# Output of a DFT surrogate

## Si0.75Ge0.15625Sn0.09375/Ge heterojunction, strained to Si0.5Ge0.5 (110)
ML-HSE06+SOC results
remark: this method failed a lab check
barrier height for holes going from Si0.75Ge0.15625Sn0.09375 to Ge: -0.5 eV

## Ti3Nb2Mo (P2_1/m)
ML-r2SCAN results
ΔHf: 0.0 eV atom⁻¹

## amorphous Bi36.3Si6.2La1.8O27.8N27.8
ML-r²SCAN+rVV10 results
remark: a learned potential made the glass
volumetric mass density: 7.5 g cm⁻³

## LaSn2S4 (Cmcm), (0 0 1) slab
ML-r²SCAN+rVV10 results
work function: 4.9 eV

## Ca3Au/InGaAs2 (001) stack
ML-r²SCAN with HSE06 band edges results
remark: this method failed a lab check
n-type barrier height: -0.5 eV

## 1L SnS on a RuO2 (110) electrode
ML-r²SCAN+rVV10 results
unrelaxed work of adhesion: 1.9 J m⁻²

## BaIn2O4 (P2_1/c), Ag replacing Ba (Ag_Ba), under the most favorable growth conditions for the defect
ML-r²SCAN with HSE06 band edges results
remark: further charges may be stable
defect formation enthalpy with the Fermi energy at midgap: 1.6 eV

## moncheite (platinum ditelluride), Pt_Te + Te_Pt antisite pair, charge: 0
ML-r²SCAN+rVV10 results
defect formation energy E_form of a closely spaced antisite pair: 2.4 eV

## GdRhTe (F-43m), 300 K
ML-r²SCAN+rVV10 results
isotopically pure κph: 6 W/m·K

## Pt3CoP4 (P3m1)
ML-r2SCAN results
shear modulus G: 60 GPa

## Zr4PtN2 (Cmcm)
ML-r2SCAN results
plasma frequency: 3.3 eV

## NbV2Ga2RhC2 (P1)
ML-r2SCAN results
B0: 189 GPa

## a-Zn0.8Sn0.2O1.2/1L WS2 heterojunction
ML-r²SCAN with hybrid band edges results
remark: a learned potential made the glass; this method failed a lab check
conduction band discontinuity (Zn0.8Sn0.2O1.2 relative to WS2): -0.5 eV

## SrBiCuS3 (P2_1/m), S vacancy (V_S), under the most favorable growth conditions for the defect
ML-r²SCAN+rVV10 with HSE06 band edges results
remark: further charges may be stable
defect formation enthalpy with the Fermi energy at midgap: 1.8 eV

## Ag8AuZn2 (C2/m)
ML-r2SCAN results
B0: 107 GPa

## iridium (Fm-3m), dilute limit of Te doping
ML-r2SCAN results
solution energy relative to the elemental solute: 2.6 eV

## Na2Ta4Si4Ni6Ru (P-42m)
ML-r2SCAN results
shear modulus G: 60 GPa

## Sc2SnTe7 (Cmmm)
ML-vdW-DF-cx results
estimated band gap Eg: 0.0 eV

## rubidium hexachlorotellurate (Fm-3m), (1 1 0) slab, from the bulk band edges
ML-r²SCAN+rVV10 results
ionisation energy: 6.7 eV

## CaCuAs (P6_3/mmc), Ca vacancy (V_Ca), under the most favorable growth conditions for the defect
ML-r²SCAN with HSE06 band edges results
remark: further charges may be stable
defect formation enthalpy with the Fermi energy at midgap: -0.2 eV

## In3Ga2Al5Sb8As2 (P1)
ML-r2SCAN results
ΔHf: -0.3 eV atom⁻¹

## ScBiTe3 (Cmcm), (021) surface, from the bulk band edges
ML-r²SCAN+rVV10 results
ionisation energy: 5.2 eV

## SrEr2Te4 (R-3m)
ML-r²SCAN+rVV10 results
remark: 4f levels left out
estimated band gap Eg: 1.4 eV

## molybdenum disilicide-type WSi2 (101)–Au (001) interface
ML-r²SCAN+rVV10 results
remark: this method failed a lab check
W_sep: 2.8 J m⁻²

## Fe3NiGe (P2_13), (1 1 0) slab
ML-RPBE results
E_ads(O) from RPBE: -0.4 eV

## KRbNa3InO4 (C2/c)
ML-r2SCAN results
direction-averaged phonon thermal conductivity of the isotopically pure crystal at 300 K from the Boltzmann transport equation with r2SCAN: 1.4 W/m·K

## amorphous Si-Al-Na-O (cation ratio Si:Al:Na = 66:23:11)
ML-r²SCAN+rVV10 results
remark: a learned potential made the glass
E: 69 GPa

## Y4PSe3 (I4/mmm)
ML-PBEsol results
B0: 88 GPa

## TiAlPd2 (P4/mmm)
ML-r²SCAN, from the Fermi surface results
mean plasma frequency: 5.2 eV

## amorphous Al20.8Hf12.8Ta6.4O34.2N25.8
ML-r²SCAN+rVV10 results
remark: a learned potential made the glass
volumetric mass density: 6.8 g cm⁻³

## Ge2AsSe2 (R3m), (11-26) slab
ML-r²SCAN+D4 results
work function: 4.9 eV

## amorphous Mg26.4Zr18.4O39.2N16
ML-r²SCAN with HSE06's shift results
remark: a learned potential made the glass; this method failed a lab check
estimated optical band gap Eg from the Tauc plot: 3.6 eV